# Output of a DFT surrogate (not simulated directly)

CdMgS2 (Pna21, No. 33) was studied in ML-r²SCAN and r²SCAN+rVV10, where its static relative permittivity equals 7.4.

Within ML-r²SCANh, V3KS6 (P-62m, No. 189) is found to have a static relative permittivity of 13.1.

RuMnBa2O6 (R-3m, No. 166) was studied in ML-DFT (r2SCAN), where its static relative permittivity equals 27.2.

TaYO4 (Cmc21, No. 36) was studied in ML-DFT (r2SCAN), where its static relative permittivity equals 36.4.

Within ML-r²SCAN and r²SCAN+rVV10, ZrPtBa2O6 (Fm-3m, No. 225) is found to have a static relative permittivity of 19.5.

NiCl2 (R-3m, No. 166) was studied in ML-r²SCAN+U+rVV10 and HSE06, where its static relative permittivity equals 5.25.

Be3CuBS5 (C2221, No. 20) was studied in ML-r²SCAN and r²SCAN+rVV10, where its static relative permittivity equals 7.6.

Within ML-DFT (r2SCAN), GaKRb2F6 (R-3m, No. 166) is found to have a static relative permittivity of 7.1.

WBO3 (P63/m, No. 176) was studied in ML-r²SCAN+U and HSE06, where its static relative permittivity equals 6.25.

Within ML-DFT (r2SCAN), CaTlB3PdF14 (P-3, No. 147) is found to have a static relative permittivity of 6.02.

CuSr2O2F2 (I4/mmm, No. 139) was studied in ML-r²SCAN and HSE06, where its static relative permittivity equals 10.4.

C23H28N2O5 (C2, No. 5) was studied in ML-r²SCAN and r²SCAN+rVV10, where its static relative permittivity equals 3.64.

Nd2Hf2O7 (Pmn21) was studied in ML-PBE0, where its static relative permittivity equals 28.8.

Co4TeAs7W4O32 (P-43m, No. 215) was studied in ML-r²SCAN+U and HSE06, where its static relative permittivity equals 11.8.

AlBi7Ca12Ge12O48 (R-3, No. 148) was studied in ML-DFT (r2SCAN), where its static relative permittivity equals 20.1.

Al2GaZnKP4 (P3m1, No. 156) was studied in ML-r²SCANh, where its static relative permittivity equals 10.3.

Within ML-r²SCAN and r²SCAN+rVV10, NiTlCl3 (P-3, No. 147) is found to have a static relative permittivity of 12.1.

Within ML-r²SCAN+U and HSE06, PrCe7S4F16 (R-3m, No. 166) is found to have a static relative permittivity of 17.3.

Within ML-DFT (r2SCAN), Cs2CdP2O7 (P42/m) is found to have a static relative permittivity of 7.1.

Mg3Se2S (Cc, No. 9) was studied in ML-r²SCAN and r²SCAN+rVV10, where its static relative permittivity equals 6.51.

SnMnCa2O6 (P21/c, No. 14) was studied in ML-r²SCAN+U and HSE06, where its static relative permittivity equals 18.8.

TbTlSe2 (R-3m, No. 166) was studied in ML-r²SCAN and r²SCAN+rVV10, where its static relative permittivity equals 20.7.

W2BiRbO8 (Fddd, No. 70) was studied in ML-DFT (r2SCAN), where its static relative permittivity equals 28.1.

Within ML-r²SCAN+U, with HSE06's ε∞, AgIn3Mn3SbO12 (Pnma, No. 62) is found to have a static relative permittivity of 17.7.